{"compound": "NiPd3Cu2", "space_group": "P4/mmm", "method": "ML-PBEsol", "ρ(300 K) [μΩ cm]": 4.30}
{"compound": "GaNiSbPdAu", "space_group": "C2", "method": "ML-PBEsol", "ρ(300 K) [μΩ cm]": 17.8}
{"compound": "PtSb", "space_group": "P63/mmc", "method": "ML-r2SCAN", "ρ(300 K) [μΩ cm]": 17.1}
{"compound": "CrNi3", "space_group": "Pm-3m", "method": "ML-PBEsol", "ρ(300 K) [μΩ cm]": 13.6}